{"compound": "interface of AlxGa1−xAs (x = 0.6875) with In0.125Al0.75Ga0.125Sb, pseudomorphic on GaAs(001)", "method": "ML-HSE06 + SOC", "remark": "this method failed a lab check", "electron barrier from the first layer into the second [eV]": -0.30}
{"compound": "α-In2Se3 monolayer (tetrahedral In down) in contact with TaS2", "method": "ML-r2SCAN+rVV10", "unrelaxed work of separation [J/m²]": 0.25}
{"compound": "AgCoAsS3", "space_group": "P212121", "system": "Ni on Co's site", "method": "ML-HSE06", "remark": "further charges may be stable", "transition level above valence band (+1/0) [eV]": 0.15}
{"compound": "P63mc CdSe(10-10) on I4/mmm Rb2HgO2(001)", "method": "ML-r2SCAN+rVV10", "remark": "this method failed a lab check", "work of separation [J/m²]": 0.24}
{"compound": "interface of HgxCd1−xTe (x = 0.6875) with HgxMg1−xTe (x = 0.625), pseudomorphic on CdTe(001)", "method": "ML-HSE06 + SOC", "remark": "this method failed a lab check", "electron barrier from the first layer into the second [eV]": 0.41}
{"compound": "orthorhombic Mn2TiS4", "space_group": "Pnma", "system": "(302) surface plane", "method": "ML-r2SCAN+rVV10", "ionization energy [eV]": 5.73}
{"compound": "monoclinic GaSrF5", "space_group": "C2/c", "method": "ML-r2SCAN", "mean electron mass [m_e]": 0.60}
{"compound": "monoclinic Nb2SnMg2O9", "space_group": "C2/c", "system": "(001) surface plane", "method": "ML-r2SCAN", "surface energy [J/m2]": 1.14}
{"compound": "Na4MnZnSn2S8", "space_group": "P-42m", "system": "(103) surface", "method": "ML-r2SCAN", "surface energy [J/m2]": 0.45}
{"compound": "tetragonal Na2CsRbS2", "space_group": "P4mm", "method": "ML-r2SCAN+rVV10", "mean electron mass [m_e]": 0.32}
{"compound": "orthorhombic NiY2Si3", "space_group": "Fmmm", "method": "ML-r2SCAN", "plasma frequency [eV]": 3.41}
{"compound": "CdTe (110) covered by In (110)", "method": "ML-r2SCAN+rVV10 with HSE06 band edges", "remark": "this method failed a lab check", "electron barrier [eV]": 0.42}